{"compound": "cubic SrMg(110) on a rhombohedral RbDyS2(10-14) substrate", "method": "ML-r²SCAN+rVV10", "remark": "this method failed a lab check", "work of separation [J/m²]": 0.61}
{"compound": "orthorhombic PdF4(110) on a trigonal HfS2(0001) substrate", "method": "ML-r²SCAN+rVV10", "remark": "this method failed a lab check", "work of separation [J/m²]": 0.38}
{"compound": "cubic Ge(110) on a tetragonal SnO2(100) substrate, coincidence cell 2", "method": "ML-r²SCAN+rVV10", "remark": "this method failed a lab check", "work of separation [J/m²]": 1.46}
{"compound": "Cmcm TiSi2(010) on Pnma CaSnO3(010)", "method": "ML-r²SCAN+rVV10", "remark": "this method failed a lab check", "work of separation [J/m²]": 2.70}
{"compound": "cubic HfO2(111) on a cubic GaAs(110) substrate", "method": "ML-r²SCAN+rVV10", "remark": "this method failed a lab check", "work of separation [J/m²]": 0.65}
{"compound": "cubic Rb2O(110) on a cubic Au(111) substrate, coincidence cell 2", "method": "ML-r²SCAN+rVV10", "remark": "this method failed a lab check", "work of separation [J/m²]": 1.03}
{"compound": "cubic Au(111) on a cubic ZnGa2O4(100) substrate", "method": "ML-r²SCAN+rVV10", "remark": "this method failed a lab check", "work of separation [J/m²]": 1.04}
{"compound": "HfO2(210) [Pca21] on a trigonal Ta2N(0001) substrate, coincidence cell 4", "method": "ML-r²SCAN+rVV10", "remark": "this method failed a lab check", "work of separation [J/m²]": 2.71}
{"compound": "P4/ncc Sr3SiO5(101) on I-42d CdSiAs2(101)", "method": "ML-r²SCAN+rVV10", "remark": "this method failed a lab check", "work of separation [J/m²]": 0.94}
{"compound": "I4/mmm TiH2(112) on Fm-3m ScS(100)", "method": "ML-r²SCAN+rVV10", "remark": "this method failed a lab check", "work of separation [J/m²]": 1.36}
{"compound": "hexagonal AuSn(10-11) on an orthorhombic Sb2S3(100) substrate, coincidence cell 2", "method": "ML-r²SCAN+rVV10", "remark": "this method failed a lab check", "work of separation [J/m²]": 0.52}
{"compound": "cubic Pt(110) on a monoclinic CoGe(001) substrate", "method": "ML-r²SCAN+rVV10", "remark": "this method failed a lab check", "work of separation [J/m²]": 4.55}
{"compound": "cubic Mg2Ge(110) on an orthorhombic Ca2SnO4(010) substrate", "method": "ML-r²SCAN+rVV10", "remark": "this method failed a lab check", "work of separation [J/m²]": 2.10}
{"compound": "orthorhombic Ir2Si(010) on a tetragonal IrO2(110) substrate", "method": "ML-r²SCAN+rVV10", "remark": "this method failed a lab check", "work of separation [J/m²]": 2.71}
{"compound": "I4/mcm Ta2Si(112) on P-31m InSiTe3(0001)", "method": "ML-r²SCAN+rVV10", "remark": "this method failed a lab check", "work of separation [J/m²]": 1.95}
{"compound": "P63/mmc BaAgSb(0001) on P3221 SiO2(01-11)", "method": "ML-r²SCAN+rVV10", "remark": "this method failed a lab check", "work of separation [J/m²]": 1.05}
{"compound": "I4/mcm Pt3Ge(101) on P63/mmc Ti2GaC(0001)", "method": "ML-r²SCAN+rVV10", "remark": "this method failed a lab check", "work of separation [J/m²]": 5.38}
{"compound": "Pmn21 Cu2HgSiSe4(010) on R-3m RbYS2(10-14)", "method": "ML-r²SCAN+rVV10", "remark": "this method failed a lab check", "work of separation [J/m²]": 0.44}
{"compound": "hexagonal BeO(11-20) on a cubic Si(100) substrate, coincidence cell 3", "method": "ML-r²SCAN+rVV10", "remark": "this method failed a lab check", "work of separation [J/m²]": 0.63}
{"compound": "Pbam Ca2SnO4(010) on I4/mmm Na4OI2(001)", "method": "ML-r²SCAN+rVV10", "remark": "this method failed a lab check", "work of separation [J/m²]": 0.60}
{"compound": "orthorhombic NiSb2(010) on a monoclinic Zn2V2O7(110) substrate", "method": "ML-r²SCAN+rVV10", "remark": "this method failed a lab check", "work of separation [J/m²]": 0.41}
{"compound": "Pnnm RuP2(101) on P-4m2 AlGaAs2(100) [zincblende (110)]", "method": "ML-r²SCAN+rVV10", "remark": "this method failed a lab check", "work of separation [J/m²]": 1.64}
{"compound": "hexagonal Pt2Ge(10-11) on an orthorhombic CaTiO3(010) substrate", "method": "ML-r²SCAN+rVV10", "remark": "this method failed a lab check", "work of separation [J/m²]": 1.27}
{"compound": "cubic Al(100) on a tetragonal Ti2N(111) substrate", "method": "ML-r²SCAN+rVV10", "remark": "this method failed a lab check", "work of separation [J/m²]": 3.24}